# Values estimated by a neural network for materials that may not exist

With ML-r2SCAN+rVV10, we obtain for a neutral vacancy on the Mg sublattice (V_Mg) in MgSe₂ (Pa3̄) (under magnesium-rich conditions) a defect formation energy of 5.00 eV. With ML-r2SCAN+rVV10, we obtain for a neutral vacancy on the As sublattice (V_As) in LiSrAsS₃ (P2₁/c) (under arsenic-rich conditions) a defect formation energy of 2.42 eV. Calculations on a neutral vacancy on the Pt sublattice (V_Pt) in K₂Pt (P6₃mc) (under platinum-rich conditions) with ML-r²SCAN yield a defect formation energy of 0.63 eV. With ML-r2SCAN+U, we obtain for a neutral vacancy on the O sublattice (V_O) in NaGe₂Ni₂O₄ (C2/m) (under oxygen-rich conditions) a defect formation energy of 3.77 eV. Calculations on a neutral N vacancy in Ti3N (R-3c) (N-rich) with ML-r²SCAN yield a defect formation energy of 4.59 eV. With ML-r²SCAN, we obtain for a neutral vacancy on the O sublattice (V_O) in ordered Sr₀.₈Ba₀.₂O (C2/m) (under oxygen-rich conditions) a defect formation energy of 6.68 eV. Calculations on a neutral vacancy on the Ra sublattice (V_Ra) in radium carbonate (Pnma) (under radium-rich conditions) with ML-r²SCAN yield a defect formation energy of 10.10 eV. With ML-r²SCAN, we obtain for a neutral vacancy on the Se sublattice (V_Se) in Y₃AlSe₆ (Cmc2₁) (under selenium-rich conditions) a defect formation energy of 3.84 eV. Calculations on a neutral vacancy on the Cr sublattice (V_Cr) in Ba₃La₂Cr₂As₂O₅ (I4/mmm) (under chromium-rich conditions) with ML-r²SCAN yield a defect formation energy of 1.09 eV. With ML-r2SCAN+rVV10, we obtain for a neutral vacancy on the Sb sublattice (V_Sb) in YSb₃S₆ (P2₁/m) (under antimony-rich conditions) a defect formation energy of 1.99 eV. With ML-r²SCAN, we obtain for a neutral vacancy on the Ge sublattice (V_Ge) in Y₂TiGe₂ (P4/mbm) (under germanium-rich conditions) a defect formation energy of 3.07 eV. With ML-r2SCAN+rVV10, we obtain for a neutral vacancy on the Sr sublattice (V_Sr) in Sr₁₀TlSi₁₁As₃ (Cmce) (under strontium-rich conditions) a defect formation energy of 3.29 eV. Calculations on a neutral vacancy on the Ca sublattice (V_Ca) in Ca₂Ir₂Si (C2/c) (under calcium-rich conditions) with ML-r²SCAN yield a defect formation energy of 2.75 eV. Calculations on a neutral vacancy on the Sr sublattice (V_Sr) in Sr₂Pd₂Bi (Fdd2) (under strontium-rich conditions) with ML-r²SCAN yield a defect formation energy of 2.28 eV. Calculations on a neutral vacancy on the Mn sublattice (V_Mn) in Mn₃ZnN (P4̄m2) (under manganese-rich conditions) with ML-r²SCAN yield a defect formation energy of 1.13 eV. Calculations on a neutral vacancy on the O sublattice (V_O) in YBi₂O₄Se (P4/mmm) (under oxygen-rich conditions) with ML-r²SCAN yield a defect formation energy of 2.36 eV. With ML-r²SCAN, we obtain for a neutral vacancy on the Mg sublattice (V_Mg) in MgAlHf₂N₄ (P4/mmm) (under magnesium-rich conditions) a defect formation energy of 1.03 eV. With ML-r²SCAN, we obtain for a neutral O vacancy in AlRuO3 (R32) (O-rich) a defect formation energy of 4.80 eV. Calculations on a neutral vacancy on the Sb sublattice (V_Sb) in Ag₅Sb (P6̄2m) (under antimony-rich conditions) with ML-r²SCAN yield a defect formation energy of 0.65 eV. With ML-r²SCAN, we obtain for a neutral Ti vacancy in SrTi5O11 (P21/c) (Ti-rich) a defect formation energy of 13.03 eV. Calculations on a neutral Co vacancy in Co5Si4 (Pnma) (Co-rich) with ML-r²SCAN yield a defect formation energy of 1.11 eV. Calculations on a neutral vacancy on the C sublattice (V_C) in Ga₅C₃N (P6₃mc) (under carbon-rich conditions) with ML-r²SCAN yield a defect formation energy of 0.44 eV. With ML-r²SCAN, we obtain for a neutral vacancy on the Se sublattice (V_Se) in NbSeS (P4/nmm) (under selenium-rich conditions) a defect formation energy of 2.00 eV. With ML-r²SCAN, we obtain for a neutral vacancy on the N sublattice (V_N) in ordered Zr₀.₈Ti₀.₂N (I4/m) (under nitrogen-rich conditions) a defect formation energy of 3.35 eV. Calculations on a neutral vacancy on the La sublattice (V_La) in La₃Al₄Ge₄ (Immm) (under lanthanum-rich conditions) with ML-r²SCAN yield a defect formation energy of 2.73 eV. Calculations on a neutral vacancy on the N sublattice (V_N) in Mg₃Ti₄ReN₈ (R3̄m) (under nitrogen-rich conditions) with ML-r²SCAN yield a defect formation energy of 1.40 eV. With ML-r²SCAN, we obtain for a neutral S vacancy in Ta14S5 (Pnma) (S-rich) a defect formation energy of 3.05 eV. Calculations on a neutral vacancy on the O sublattice (V_O) in Hf₃ZrO (Cm) (under oxygen-rich conditions) with ML-r²SCAN yield a defect formation energy of 5.94 eV. With ML-r²SCAN, we obtain for a neutral vacancy on the O sublattice (V_O) in PtAl₃Ru₄(BO₃)₈ (C2/m) (under oxygen-rich conditions) a defect formation energy of 4.61 eV. Calculations on a neutral vacancy on the Pt sublattice (V_Pt) in YPt₄Fe₄ (I4/mmm) (under platinum-rich conditions) with ML-r²SCAN yield a defect formation energy of 1.86 eV. With ML-r²SCAN, we obtain for a neutral N vacancy in ScAlTi2N2 (P63/mmc) (N-rich) a defect formation energy of 4.69 eV. With ML-r2SCAN+rVV10, we obtain for a neutral Te vacancy in Sr5Sb2Te2 (C2/m) (Te-rich) a defect formation energy of 4.38 eV.